Machine-learning estimates, not calculations

Q: What does ML-r2SCAN+rVV10 give for a ScGe(001)/Sr2Si(001) junction (remark: this method failed a lab check: work of separation)?
A: The interface separation energy is 1.19 J/m^2.

Task: estimate the ML-r2SCAN+rVV10 result for a BaNbO3(111)/YB2(10-11) junction.
Answer: interface separation energy 3.21 J/m^2

Q: What does ML-r2SCAN+rVV10 give for a Ta2C(0001)/Ti6Ge5(010) junction?
A: The interface separation energy is 4.27 J/m^2.

Q: What does ML-r2SCAN+rVV10 give for a Nb(110)/Ti3Se4(10-10) junction?
A: The interface separation energy is 2.17 J/m^2.

Q: What does ML-r2SCAN+rVV10 give for CoAl(110) deposited on N-ended tungsten carbide-structured TaN(10−12) (remark: this method has passed no lab check, and failed one on pairs that react)?
A: The work of interfacial separation per unit area is 2.43 J/m^2.

Q: What does ML-r2SCAN+rVV10 give for Cmcm HfSi2(001) on P6/mmm LaCu2(0001)?
A: The interface separation energy is 2.98 J/m^2.

Q: What does ML-r2SCAN+rVV10 give for an YNi2(110)/Ag4SiO4(111) junction (remark: this method failed a lab check: work of separation)?
A: The interface separation energy is 3.26 J/m^2.

Q: What does ML-r2SCAN+rVV10 give for R-3m Pt3Te4(0001) on Immm K2PtS2(011) (remark: this method failed a lab check: work of separation)?
A: The interface separation energy is 0.41 J/m^2.